Rough figures, taken from calculations and perturbed at random

Within approximate r2SCAN, interstitial Ni diffusion in HfO2 in Pca21 (polar orthorhombic, charge 0) is found to have an activation energy for migration (along [0 0 1]) of 1.49 eV. Within approximate HSE06, interstitial Li next to a vacancy on the Si sublattice in Si-I (remark: the atom fills the vacancy) is found to have a ε(+1/0) − E_V of 0.24 eV. A single O atom replacing N with the V_N defect as its nearest neighbour in wurtzite GaN was studied in approximate HSE06, where its thermodynamic charge transition level (+4/+2) from the valence band equals 0.33 eV. Within approximate HSE06, Ge on Y's site next to Hf on Y's site in bixbyite Y2O3 (remark: some electrons of Ge_Y(-2) may be the host's own) is found to have a stabilization energy of the pair in Ge_Y(-2) + Hf_Y(0) → Ge_Y–Hf_Y(-2) of 1.12 eV. P occupying one Si site next to P on the Si sublattice in α-quartz SiO2 was studied in approximate HSE06 (remark: the host may rearrange around P_Si–P_Si(0)), where its transition level above valence band (+2/0) equals 3.47 eV. A C atom occupying a N site beside an Al_B substitution in h-BN in P63/mmc was studied in approximate HSE06, where its transition level below conduction band (+1/0) equals 4.66 eV. A single C vacancy and O substituting for C on neighbouring sites in β-SiC was studied in approximate HSE06, where its ε(+4/+3) above the valence band maximum equals 0.2 eV. Within approximate HSE06, the nearest-neighbour configuration of one La atom in place of a host Hf atom and a single Sr atom replacing Hf in Hf0.5Zr0.5O2 in hafnia's polar orthorhombic form, with Hf and Zr in alternate (001) planes is found to have a E_B (neutral) of 0.16 eV. Within approximate HSE06, O on the N site next to an O interstitial in beta-Si3N4 in P63/m (remark: the host may rearrange around O_N(-3); some electrons of O_N(-3) may be the host's own; the host may rearrange around O_i(-2)) is found to have a binding energy at E_F = the conduction band's bottom of -1.12 eV. The S_P-Sn_In pair in zinc-blende InP was studied in approximate HSE06, where its binding energy at E_F = mid-gap equals -0.22 eV. Within approximate HSE06, C substituting for Si beside substitutional C on the Si sublattice in zinc-blende SiGe in F-43m (an ordered alloy) (remark: C_Si–C_Si can rearrange into a lower defect; C_Si(0) can rearrange into a lower defect) is found to have an equilibrium binding energy at the valence band's top of -0.31 eV. An extra H atom between lattice sites and an interstitial H atom side by side in Si2N2O in Cmc21 was studied in approximate HSE06, where its association energy for H_i(+1) + H_i(+1) → H_i–H_i(+2) equals -0.19 eV. A complex of oxygen at a fluorine site and a H_i interstitial in CaF2 in Fm-3m was studied in approximate HSE06, where its binding energy (positive if they attract) (O_F(-1) + H_i(+1) → O_F–H_i(0)) equals 2.97 eV. Within approximate HSE06, Ca on Al's site next to N on O's site in α-Al2O3 (remark: the host may rearrange around Ca_Al–N_O(+2)) is found to have a transition level above valence band (+2/0) of 2.16 eV. The Ga_Sn-V_O complex in rutile SnO2 was studied in approximate HSE06, where its E(+2/+1) − E_VBM equals 0.13 eV. Within approximate HSE06, F on O's site next to Mg on Zn's site in InGaZnO4 in P2/m (an ordered alloy) is found to have a binding energy (positive if they attract) (Fermi level at the conduction band's bottom) of -0.12 eV.